Surrogate-model predictions

* monoclinic hafnium oxide, complex formed by Mg incorporated on the Hf sublattice and K incorporated on the Hf sublattice (MgHf–KHf): surrogate HSE06 (remark: shallow levels aren't counted) charge-state transition level (+1/0) referenced to the VBM 0.9 eV
* monoclinic zirconia (P21/c), complex formed by Si incorporated on the Zr sublattice and Cd incorporated on the Zr sublattice (SiZr–CdZr): surrogate HSE06 (remark: shallow levels aren't counted) charge-state transition level (−1/−2) referenced to the VBM 1.34 eV
* HZO (Pc), complex formed by H at an interstitial site and Ge incorporated on the Hf sublattice (H_i–Ge_Hf), an ordered alloy: surrogate HSE06 (remark: shallow levels aren't counted) charge-state transition level (+1/−1) referenced to the VBM 3.71 eV
* IGZO (P2/m), complex formed by an In-site vacancy and P incorporated on the Ga sublattice (VIn–PGa), an ordered alloy: surrogate HSE06 (remark: shallow levels aren't counted) charge-state transition level (0/−1) referenced to the VBM 1.07 eV
* aluminum nitride, complex formed by Te incorporated on the N sublattice and La incorporated on the Al sublattice (TeN–LaAl): ML-predicted HSE06 (remark: shallow levels aren't counted) charge-state transition level (+2/+1) referenced to the VBM 0.95 eV
* 4H-SiC (P63mc), F on C's site next to interstitial Be: estimated HSE06 (remark: shallow levels aren't counted) charge-state transition level (+1/0) referenced to the VBM 2.35 eV